Estimates for ideal, clean interfaces

| Compound | Theory | Remark | Result |
|---|---|---|---|
| ThNi2 (10-10) [P6/mmm]/RbDyO2 (10-14) [R-3m] stack | surrogate r2SCAN+rVV10 | this method failed a lab check: work of separation | work of separation (WoS) 1.53 J m-2 |
| LuMg (110) [Pm-3m]/ZnO (10-10) [P6_3mc] stack | surrogate r2SCAN+rVV10 | this method failed a lab check: work of separation | work of separation (WoS) 3.11 J m-2 |
| interface between Ru (0001) and YAlO3 (010) | surrogate r2SCAN+rVV10 | this method failed a lab check: a work of adhesion's change between two substrates | interfacial cleavage energy 2.31 J m-2 |
| TaO2 (100) [P4_2/mnm]/PrOI (001) [P4/nmm] stack | surrogate r2SCAN+rVV10 | this method failed a lab check: work of separation | work of separation (WoS) 0.21 J m-2 |
| Cm ScAl3N4(010) [wurtzite (11-20)] on Pmc21 AlGaN2(100) [wurtzite (11-20)] | surrogate r2SCAN+rVV10 | - | work of separation (WoS) 4.84 J m-2 |
| Hf3Te2 (001) [I4/mmm]/Ga (001) [Cmce] stack | surrogate r2SCAN+rVV10 | - | work of separation (WoS) 0.5 J m-2 |
| Hf5Te4 (110) [I4/m]/MgF2 (100) [P4_2/mnm] stack | surrogate r2SCAN+rVV10 | this method failed a lab check: work of separation | work of separation (WoS) 0.41 J m-2 |
| Lu (0001) [P6_3/mmc]/DyH2 (111) [Fm-3m] stack | surrogate r2SCAN+rVV10 | - | work of separation (WoS) 1.99 J m-2 |
| RbLaO2 (0001) [R-3m]/Na2S (110) [Fm-3m] stack | surrogate r2SCAN+rVV10 | - | work of separation (WoS) 0.18 J m-2 |
| ErMg (110) [Pm-3m]/Na3OCl (110) [Pm-3m] stack | surrogate r2SCAN+rVV10 | this method failed a lab check: work of separation | work of separation (WoS) 1.08 J m-2 |
| Pd3B (001) [Pnma]/ZnGeAs2 (100) [I-42d] stack | surrogate r2SCAN+rVV10 | this method failed a lab check: work of separation | work of separation (WoS) 1.95 J m-2 |
| interface between Au (001) and YVO4 (100) | surrogate r2SCAN+rVV10 | this method failed a lab check: a work of adhesion's change between two substrates | interfacial cleavage energy 0.63 J m-2 |